Surrogate-model predictions

Crystal; Space group; System; Theory; Remark; Result
SiGe, ordered as zinc blende (the real alloy is random); -; Cr at an interstitial site directly beside the Ge_i defect; ML-estimated HSE06; shallow levels aren't counted; thermodynamic +2/+1 level above the valence band 0.26 eV
bulk 2H-WS2; -; single Lu atom replacing W directly beside substitutional C on the S site; surrogate HSE06; shallow levels aren't counted; (0/-1) level measured from the valence band maximum 0.29 eV
baddeleyite-type HfO2; -; Be replacing a Hf atom next to a S atom occupying an O site; ML-HSE06; shallow levels aren't counted; ε(+2/0) referenced to the valence band edge 2.52 eV
4H-SiC; -; nearest-neighbor pair of a Fe_i interstitial and Mg at a Si site; ML-predicted HSE06; shallow levels aren't counted; ε(0/-1) above the valence band maximum 1.55 eV
monoclinic ZrO2; -; Ga on the O sublattice with the Mn_Zr substitutional defect as its nearest neighbour; ML-predicted HSE06; shallow levels aren't counted; position of the -2/-3 level above the VBM 4.06 eV
cubic diamond (C); -; Ga-on-C substitution next to the Al_C substitutional defect; surrogate HSE06; shallow levels aren't counted; energy of the +1/0 transition above the valence band top 0.74 eV
diamond cubic Si; Fd-3m; Si_i defect immediately neighbouring an interstitial Co atom; ML-predicted HSE06; shallow levels aren't counted; transition level for +1/0 relative to the VBM 0.56 eV
HfZrO4; Pc; Re on Zr's site next to interstitial Fe, an ordered alloy; estimated HSE06; shallow levels aren't counted; +4/+3 level relative to the VBM 2.26 eV
bixbyite Y2O3; -; Ge_Y-Zn_Y complex; estimated HSE06; shallow levels aren't counted; energy of the -3/-4 transition above the valence band top 5.53 eV
beta-Ga2O3; C2/m; Y_Ga substitutional defect and a single Ba atom replacing Ga on neighbouring sites; ML-HSE06; shallow levels aren't counted; location of ε(0/-1) above the valence band edge 1.29 eV
beta-Si3N4; -; I occupying one N site with the O interstitial as its nearest neighbour; surrogate HSE06; shallow levels aren't counted; thermodynamic charge transition level (0/-2) from the valence band 4.69 eV
rutile SnO2; P42/mnm; Ca in place of one Sn atom next to Ga replacing an O atom; ML-estimated HSE06; shallow levels aren't counted; ε(+1/-1) referenced to the valence band edge 2.74 eV
cubic BN; -; substitutional Al on the B sublattice paired with a F atom at an interstitial site; ML-HSE06; shallow levels aren't counted; 0/-1 ionization level above the VBM 1.34 eV
wurtzite AlN; P63mc; nearest-neighbour pair of substitutional Mn on the Al site and an extra Mn atom between lattice sites; ML-predicted HSE06; shallow levels aren't counted; transition level above valence band (+2/+1) 1.51 eV
wurtzite GaN; -; Ta at a site normally held by Ga adjacent to Zn on the Ga sublattice; ML-HSE06; shallow levels aren't counted; thermodynamic +1/0 level above the valence band 2.96 eV
ZrSiO4; I41/amd; F_O-W_Si pair; ML-estimated HSE06; shallow levels aren't counted; transition level above valence band (-2/-3) 6.12 eV
α-quartz SiO2; -; substitutional Be on the Si sublattice paired with substitutional N on the O sublattice; ML-estimated HSE06; shallow levels aren't counted; transition level above valence band (+1/0) 2.08 eV
sapphire (Al2O3); -; Sn_Al-Zn_Al complex; ML-estimated HSE06; shallow levels aren't counted; ε(0/-2) − E_V 6.29 eV
quartz-type GeO2; -; Fe on Ge's site next to interstitial Cu; ML-estimated HSE06; shallow levels aren't counted; location of ε(0/-2) above the valence band edge 5.31 eV
MgO; Fm-3m; 1NN complex of Zr substituting for Mg with a single Ga atom replacing Mg; surrogate HSE06; shallow levels aren't counted; +1/0 charge-state transition energy above the VBM 5.31 eV
bixbyite In2O3; -; I on the O site next to a W atom occupying an In site; surrogate HSE06; shallow levels aren't counted; +6/+4 charge-state transition energy above the VBM 0.05 eV
tetragonal SrTiO3; -; single C atom replacing Sr with Fe on the Ti sublattice as its nearest neighbour; ML-predicted HSE06; shallow levels aren't counted; location of ε(-2/-4) above the valence band edge 3.25 eV
hafnon, HfSiO4; -; C in place of one Si atom paired with a W atom occupying a Si site; ML-estimated HSE06; shallow levels aren't counted; position of the +1/0 level above the VBM 4.16 eV
zinc-blende InP; -; first-neighbour pair formed by one W atom in place of a host In atom and the F_P substitutional defect; ML-HSE06; shallow levels aren't counted; transition level for +3/+2 relative to the VBM 0.47 eV
molybdenite (MoS2); P63/mmc; nearest-neighbour configuration of substitutional Nb on the Mo site and F on the S sublattice; surrogate HSE06; shallow levels aren't counted; ε(0/-1) referenced to the valence band edge 1.08 eV
orthorhombic Si2N2O; -; B_Si-Lu_Si pair; estimated HSE06; shallow levels aren't counted; ε(-1/-2) − E_V 2.64 eV
cuprite (Cu2O); -; nearest-neighbour pair of an extra F atom between lattice sites and the N-on-O substitution; estimated HSE06; shallow levels aren't counted; E(+1/0) − E_VBM 0.13 eV
fluorite CeO2; -; complex of substitutional lithium on the cerium sublattice and nitrogen on the oxygen site; estimated HSE06; shallow levels aren't counted; +1/0 thermodynamic level (from VBM) 2.06 eV
zinc-blende BAs; -; F occupying one As site immediately neighbouring Si on the B sublattice; surrogate HSE06; shallow levels aren't counted; ε(0/-1) referenced to the valence band edge 1.08 eV
rhombohedral LaAlO3; -; Se substituting for O next to a missing Al atom; estimated HSE06; shallow levels aren't counted; +3/+1 thermodynamic level (from VBM) 1.15 eV